Within ML-DFT-r2SCAN, IrNi on alumina, interfacial oxygen 4.5 nm⁻² (remark: a learned potential made the glass) is found to have a W_sep (unrelaxed) of 1.82 J/m2. Within ML-DFT-r2SCAN, W3V on amorphous SiO2 (remark: a learned potential made the glass) is found to have a W_sep (unrelaxed) of 2.04 J/m2. Within ML-DFT-r2SCAN, AlSi₃ on silica (remark: a learned potential made the glass) is found to have a W_sep (unrelaxed) of 1.11 J/m2. Within ML-DFT-r2SCAN, largely disordered NiTi on hafnium oxide (remark: a learned potential made the glass) is found to have a W_sep (unrelaxed) of 4.01 J/m2. Co3Ni on amorphous ZrO2 was studied in ML-DFT-r2SCAN (remark: a learned potential made the glass), where its W_sep (unrelaxed) equals 1.94 J/m2. Within ML-DFT-r2SCAN, Pt₃Mn on hafnium oxide (remark: a learned potential made the glass) is found to have a W_sep (unrelaxed) of 1.71 J/m2. Within ML-DFT-r2SCAN, largely disordered BeTa on amorphous HfSiO4 (remark: a learned potential made the glass) is found to have a W_sep (unrelaxed) of 2.87 J/m2. Within ML-DFT-r2SCAN, crystalline Zr3HfC4 on amorphous SiO2 (remark: a learned potential made the glass) is found to have a W_sep (unrelaxed) of 1.08 J/m2. Within ML-DFT-r2SCAN, Ta₃Ga on zirconia (remark: a learned potential made the glass) is found to have a W_sep (unrelaxed) of 2.42 J/m2. Within ML-DFT-r2SCAN, Cd₃Pd on alumina (remark: a learned potential made the glass) is found to have a W_sep (unrelaxed) of 0.60 J/m2. Within ML-DFT-r2SCAN, PtCr on hafnium oxide (remark: a learned potential made the glass) is found to have a W_sep (unrelaxed) of 2.60 J/m2. Within ML-DFT-r2SCAN, Mo3Ta on amorphous ZrO2 (remark: a learned potential made the glass) is found to have a W_sep (unrelaxed) of 3.10 J/m2. Zr₃Hf on alumina, interfacial oxygen 7 nm⁻² was studied in ML-DFT-r2SCAN (remark: a learned potential made the glass), where its W_sep (unrelaxed) equals 2.49 J/m2. Within ML-DFT-r2SCAN, MnW on silica (remark: a learned potential made the glass) is found to have a W_sep (unrelaxed) of 1.91 J/m2. SbTa on zirconia was studied in ML-DFT-r2SCAN (remark: a learned potential made the glass), where its W_sep (unrelaxed) equals 0.40 J/m2. IrTi on silica was studied in ML-DFT-r2SCAN (remark: a learned potential made the glass), where its W_sep (unrelaxed) equals 2.03 J/m2. AlTi on hafnium oxide was studied in ML-DFT-r2SCAN (remark: a learned potential made the glass), where its W_sep (unrelaxed) equals 2.62 J/m2. Within ML-DFT-r2SCAN, crystalline MoTiC₂ on alumina, interfacial oxygen 2 nm⁻² (remark: a learned potential made the glass) is found to have a W_sep (unrelaxed) of 2.24 J/m2. crystalline MoTaN2 on amorphous Al2O3 was studied in ML-DFT-r2SCAN (remark: a learned potential made the glass), where its W_sep (unrelaxed) equals 1.25 J/m2. RuHf on silica was studied in ML-DFT-r2SCAN (remark: a learned potential made the glass), where its W_sep (unrelaxed) equals 2.29 J/m2. Within ML-DFT-r2SCAN, FeTi on amorphous Al2O3 with 7 O/nm² between them (remark: a learned potential made the glass) is found to have a W_sep (unrelaxed) of 2.73 J/m2. Within ML-DFT-r2SCAN, crystalline Hf₃ZrC₄ on silica (remark: a learned potential made the glass) is found to have a W_sep (unrelaxed) of 1.01 J/m2. Pt₃Al on zirconia, interfacial oxygen 4.5 nm⁻² was studied in ML-DFT-r2SCAN (remark: a learned potential made the glass), where its W_sep (unrelaxed) equals 3.34 J/m2. crystalline Ti3Fe on amorphous HfO2 with 2 O/nm² between them was studied in ML-DFT-r2SCAN (remark: a learned potential made the glass), where its W_sep (unrelaxed) equals 4.27 J/m2.